Estimated by a model fitted to DFT

Within ML-r2SCAN+rVV10, tetragonal CrO$_2$(101) on a tetragonal SrAu$_2$O$_4$(110) substrate (remark: this method failed a lab check: work of separation) is found to have a work of separation W$_{sep}$ of 2.82 J/m^2.
P63/mmc Ti3AlC2(0001) on I-42d ZnSnP2(110) was studied in ML-r2SCAN+rVV10 (remark: this method failed a lab check: work of separation), where its work of separation W$_{sep}$ equals 3.14 J/m^2.
Within ML-r2SCAN+rVV10, the interface between Sb(0001) and Li$_2$SiO$_3$(100) (lithium metasilicate type) (remark: this method failed a lab check: a work of adhesion's change between two substrates) is found to have a work of separation W$_{sep}$ of 0.22 J/m^2.
Within ML-r2SCAN+rVV10, Cmcm ZrSi2(010) on Pnma NiSi(111) is found to have a work of separation W$_{sep}$ of 3.56 J/m^2.